amorphous Si84Ta9Y7 oxynitride with 30% N | ML-HSE06 (remark: a learned potential made the glass) | predicted bandgap with tail states: 3.77 eV
Ge$_{19}$Si$_{7}$S$_{74}$ glass (at.%) | ML-HSE06 (remark: a learned potential made the glass) | predicted band gap excluding tail states: 3.24 eV